Values estimated by a neural network (not calculations).

Compound  Space group  Functional  Result
GaBMoRh  P213, No. 198  ML-r2SCAN, quasi-harmonic to first order  average linear CTE at room temperature (r2SCAN) 7.7 ppm/K
FeSi2  I4/mmm  ML-r2SCAN  average linear thermal expansion coefficient at room temperature 7.9 ppm/K